Estimates for ideal, clean interfaces

- monoclinic NbTe2(20-1) grown on hexagonal SrIn2P2(0001): ML-predicted r2SCAN+rVV10 (remark: this method failed a lab check: work of separation) work of separation (WoS) 1.03 J m⁻²